| compound | symmetry | method | elastic constant C44 [GPa] |
|---|---|---|---|
| SnLiN2H5F4 | No. 198 | ML-r²SCAN | 15.3 |
| Sc5SeIn4 | No. 166 | ML-r²SCAN | 44.3 |
| Cu4Sr2SiGe3 | No. 115 | ML-r²SCAN | 50.7 |
| K2GeO2 | No. 15 | ML-r2SCAN+U | 14.4 |
| BaGeN2 | C2/c | ML-r²SCAN | 36.5 |
| Pd6CrTe2 | No. 107 | ML-r²SCAN | 38.7 |
| C20H28Ca3N2O20 | No. 4 | ML-r2SCAN+rVV10 | 14.4 |
| Sc2HfHg3 | P4/mmm | ML-r²SCAN | 61.4 |
| MnAg2GeS4 | No. 82 | ML-r2SCAN and HSE06 | 19.1 |
| MnLiSe2 | No. 227 | ML-r²SCAN | 33.1 |
| Cu3Co8Al4Lu3 | No. 186 | ML-r²SCAN | 55.7 |
| Ga9NiAg | No. 194 | ML-r²SCAN | 18.7 |
| Mg8La3Ca | No. 156 | ML-r²SCAN | 19.2 |
| Ca3ScSi6Pd2 | Fmmm | ML-r²SCAN | 42.4 |
| Nb2Sc3C4 | No. 166 | ML-r²SCAN | 69.0 |
| AlYb2Ge3 | No. 62 | ML-r²SCAN | 45.6 |